Output of a DFT surrogate for possibly hypothetical materials (not calculations)

At the ML-r²SCAN+rVV10 level, Na₂CdO₂ (sodium cadmium oxide) (space group Cm) shows a ΔEf of -1.38 eV per atom.
According to ML-hybrid DFT (HSE06), Sr24W8PN31 (space group Cm) has a predicted band gap Eg of 2.78 eV.
According to ML-DFT (r2SCAN), Ba4Pd3ThO12 (space group R-3m) has a conduction-band effective mass of 4.8 m_0.
At the ML-r²SCAN+rVV10 level, P2O3 (space group P21/c) (remark: without LO-TO splitting) shows a highest phonon wavenumber at q = 0 (without LO–TO splitting) of 1075 cm^-1.